Predictions of a model fitted to DFT for real and hypothetical materials (not first-principles results)

[ML-DFT (r2SCAN)] Y₄Cu₂Ni₂Sn₃Pd in Cm: LSPR quality factor −ε′/ε″ (λ = 633 nm) = 0.02
[ML-DFT (r2SCAN)] Gd₃SnO in Pm3̄m: LSPR quality factor −ε′/ε″ (λ = 633 nm) = 0.16